Properties predicted by machine learning for materials that may not exist:

triclinic HgBe5I12 [P1, triclinic] by ML-r²SCAN => estimated smallest direct gap 2.83 eV
triclinic NiRh2F12 [P-1, triclinic] by ML-HSE => estimated smallest direct gap 1.64 eV
monoclinic CHN5Se2 [P21, monoclinic] by ML-r2SCAN+rVV10 => estimated smallest direct gap 2.34 eV
cubic Cs2KRhCl6 [Fm-3m, cubic] by ML-HSE => estimated smallest direct gap 3.55 eV
monoclinic Na2CuNiAg2F8 [C2/c, monoclinic] by ML-GW (G0W0@r2SCAN) => estimated smallest direct gap 3.57 eV
tetragonal NaInW2O8 [I-4, tetragonal] by ML-HSE => estimated smallest direct gap 4.96 eV
monoclinic Ba2ScTl3Te6As6S15 [C2/m, monoclinic] by ML-r2SCAN+rVV10 => estimated smallest direct gap 1.42 eV
Si2ON2 [F-43m] by ML-GW (G0W0@r2SCAN) => estimated smallest direct gap 7.98 eV
trigonal K4V2O7 [P312, trigonal] by ML-r²SCAN => estimated smallest direct gap 3.84 eV
tetragonal Mg2Cd3S5 [I-4m2, tetragonal] by ML-r2SCANh => estimated smallest direct gap 2.98 eV
rhombohedral PbFe3(AsO4)(SO4)(OH)6 [R3m, rhombohedral] by ML-HSE => estimated smallest direct gap 3.69 eV
tetragonal ZrSeO5 [P4/n, tetragonal] by ML-r2SCAN+U+rVV10 => estimated smallest direct gap 3.92 eV
triclinic Sc2Te2Se2O13 [P-1, triclinic] by ML-r²SCAN => estimated smallest direct gap 4.11 eV
cubic Cu2ZnCa3O8 [P4332, cubic] by ML-r2SCAN+U => estimated smallest direct gap 0.51 eV
Lu2WO6 [P21] by ML-r²SCAN => estimated smallest direct gap 3.64 eV
trigonal Cs3Pr(AsO4)2 [P-3m1, trigonal] by ML-r²SCAN (remark: 4f levels left out) => estimated smallest direct gap 4.81 eV
BeZn3Ga4CuAg3Te12 [P-1] by ML-r2SCAN+rVV10 => estimated smallest direct gap 1.00 eV
rhombohedral Y6WO12 [R-3, rhombohedral] by ML-r²SCAN => estimated smallest direct gap 3.56 eV
orthorhombic CaZnOSe [Pca21, orthorhombic] by ML-HSE => estimated smallest direct gap 3.09 eV
monoclinic MnIn2SnO6 [Cm, monoclinic] by ML-r²SCAN => estimated smallest direct gap 0.42 eV
SnH2Cl2 [R-3m] by ML-HSE => estimated smallest direct gap 3.84 eV
monoclinic C10H17N7S2 [P21, monoclinic] by ML-r2SCAN+rVV10 => estimated smallest direct gap 3.17 eV
triclinic CsTm2InAs2Se4S4 [P1, triclinic] by ML-r²SCAN (remark: 4f levels left out) => estimated smallest direct gap 1.92 eV